Estimates from a network trained on simulations for known or invented materials (not first-principles results)

At the ML-r2SCAN meta-GGA level, AuMoAg (P4/nmm, No. 129) shows an interband ε2 (1.25 eV) of 43.2.
According to ML-r2SCAN meta-GGA, CaRh6As3Si (P-6m2) has an interband ε2 (1.25 eV) of 25.3.
According to ML-r2SCAN meta-GGA, YMgSn2 (P4/mmm) has an interband ε2 (1.25 eV) of 22.0.
According to ML-r2SCAN meta-GGA, Sr7CaTa6V2O24 (R32, No. 155) has an interband ε2 (1.25 eV) of 1.45.
According to ML-r2SCAN meta-GGA, SrAuAl2 (Cmcm, No. 63) has an interband ε2 (1.25 eV) of 19.3.
According to ML-r2SCAN meta-GGA, Y6GaS4 (Amm2, No. 38) has an interband ε2 (1.25 eV) of 22.4.
At the ML-r2SCAN meta-GGA level, SmTm2Ga5Co2Ge3Au4 (P-1, No. 2) shows an interband ε2 (1.25 eV) of 29.0.
At the ML-r2SCAN meta-GGA level, CePtSiO (P4/nmm, No. 129) shows an interband ε2 (1.25 eV) of 13.8.
According to ML-r2SCAN meta-GGA, TiCr3Al2C2 (P-3m1, No. 164) has an interband ε2 (1.25 eV) of 26.4.
At the ML-r2SCAN meta-GGA level, CrAg21Mo3Pt15 (I4/mmm, No. 139) shows an interband ε2 (1.25 eV) of 41.1.
At the ML-r2SCAN meta-GGA level, PdIrGe (Pnma, No. 62) shows an interband ε2 (1.25 eV) of 28.5.
According to ML-r2SCAN meta-GGA, Sc3Ni2Ru (P4/mmm, No. 123) has an interband ε2 (1.25 eV) of 18.2.